crystal  symmetry  method  result
MnCrV2  Fm-3m, No. 225  ML-r²SCAN  mean linear thermal expansion at 300 K 11.0 ppm/K
Cu3Ti9GeAs10  P4/mmm, No. 123  ML-r2SCAN+rVV10, quasi-harmonic to first order  mean linear thermal expansion at 300 K by r2SCAN 11.6 10⁻⁶/K
Fr5Ba6ZrPaO13  P1  ML-r²SCAN  mean linear thermal expansion at 300 K 12.6 ppm/K
In2AgYb  Cmcm, No. 63  ML-r2SCAN, quasi-harmonic to first order  mean linear thermal expansion at 300 K by r2SCAN 19.0 10⁻⁶/K
BaPd2Cu2  I4/mmm  ML-r²SCAN  mean linear thermal expansion at 300 K 15.8 ppm/K
NiRbAsO4  R-3, No. 148  ML-r²SCAN  mean linear thermal expansion at 300 K 14.0 ppm/K
La6InNiPt4Pb6  C2  ML-r2SCAN, quasi-harmonic to first order  mean linear thermal expansion at 300 K by r2SCAN 12.3 10⁻⁶/K
Mg2VRh5Ir2  P4/mbm  ML-r2SCAN, quasi-harmonic to first order  mean linear thermal expansion at 300 K by r2SCAN 9.1 10⁻⁶/K
BaLaScGeO7  C2/c  ML-r2SCAN, quasi-harmonic to first order  mean linear thermal expansion at 300 K by r2SCAN 8.1 10⁻⁶/K
Cu3PS4  I-42m  ML-r²SCAN  mean linear thermal expansion at 300 K 12.0 ppm/K
Nd3Be2Si15Tc5  I4mm  ML-r2SCAN, quasi-harmonic to first order  mean linear thermal expansion at 300 K by r2SCAN 8.1 10⁻⁶/K
ScZrYBaS3O3  Cm, No. 8  ML-r2SCAN, quasi-harmonic to first order  mean linear thermal expansion at 300 K by r2SCAN 8.9 10⁻⁶/K
NdYC4  Immm  ML-r2SCAN, quasi-harmonic to first order  mean linear thermal expansion at 300 K by r2SCAN 9.1 10⁻⁶/K
Zn2Co4Mn  Cmmm, No. 65  ML-r2SCAN, quasi-harmonic to first order  mean linear thermal expansion at 300 K by r2SCAN 13.2 10⁻⁶/K
Hf3Se  P42/n  ML-r2SCAN, quasi-harmonic to first order  mean linear thermal expansion at 300 K by r2SCAN 8.9 10⁻⁶/K
ordered Zr0.8Ti1.2C  C2/m, No. 12  ML-r2SCAN, quasi-harmonic to first order  mean linear thermal expansion at 300 K by r2SCAN 5.7 10⁻⁶/K